Surrogate-model predictions

Calculations on tetragonal TiSb2(101) on hexagonal HfB2(11-20) with ML-r2SCAN+rVV10 yield a work of separation of 2.5 J/m^2. With ML-r2SCAN+rVV10, we obtain for antiperovskite Ti3InN(100) on tetragonal BaTe3(001) (remark: this method failed a lab check: work of separation) a work of separation of 2.41 J/m^2. With ML-r2SCAN+rVV10, we obtain for P42/mnm IrO2(101) on Fd-3m Ge(111) (remark: this method failed a lab check: work of separation) a work of separation of 2.09 J/m^2. Calculations on cubic MgAu(110) on monoclinic SrAl4O7(001) with ML-r2SCAN+rVV10 (remark: this method failed a lab check: work of separation) yield a work of separation of 1.42 J/m^2. Calculations on hexagonal Mo2GaC(0001) on cubic PbS(110) with ML-r2SCAN+rVV10 (remark: this method failed a lab check: work of separation) yield a work of separation of 2.53 J/m^2. With ML-r2SCAN+rVV10, we obtain for cubic PbTe(100) on rhombohedral CdCl2(0001) a work of separation of 0.22 J/m^2. Calculations on Pnma NiSi(011) on Pnma SrIn2O4(001) with ML-r2SCAN+rVV10 (remark: this method failed a lab check: work of separation) yield a work of separation of 2.1 J/m^2. Calculations on tetragonal CuAl2(110) on C15 NdMg2(110) with ML-r2SCAN+rVV10 yield a work of separation of 2.29 J/m^2.